## AgAs7Sr2 in P4mm, No. 99
ML-DFT (r2SCAN) results
ε″ (interband, 1 eV): 14

## Cu5La5Si2Sn3 in R-3m, No. 166
ML-DFT (r2SCAN) results
ε″ (interband, 1 eV): 26